Estimates, from a fitted model

Columns: ML-estimated C_12 [GPa]; ML-estimated hardness [GPa]; ML-estimated heat of formation [eV/atom]; ML-estimated volume per atom [Å³]
CeSb0.5As0.5 18.5 3.47 -1.47 31
La0.6Ce0.4F3 51 3.69 -4.36 14.4
SrBrCl 19.2 0.462 -2.71 29
Lu6WSe12 (lutetium tungsten selenide) (R-3, rhombohedral) 31.0 2.95 -1.60 25
La2C0.0589N2.8871 78 6.7 -1.31 16.9
Nb-Fe compound Nb0.59Fe2.41 112 9.0 -0.08 12.9
PbMg0.15Nb0.85O3 70 4.82 -2.28 13.7
pyrochlore Dy2Zr2O7 104 12.5 -3.84 13.1
Ge0.98Sn0.02O2 (P3_121, trigonal) 25.2 7.0 -1.91 13.4
RbH3C3N3ClO3 (P6_3/mmc, hexagonal) 15.2 1.16 -0.80 13.0
Al2GeSeS7 6.6 2.15 -0.74 24
Mg-Ga-Zn compound Mg0.99Ga0.01Zn2 44.8 4.15 -0.12 16.4
Fe0.83Ni0.17 132 2.20 -0.01 11.9
Sr0.5Ca0.5Cr2O4 (strontium calcium chromium oxide) 83 11.3 -2.68 11.1
Zr-Tl-Rh compound Zr2Tl2Rh 89 4.39 -0.51 21
NaScBr4 (sodium scandium bromide) 11.4 0.71 -1.91 31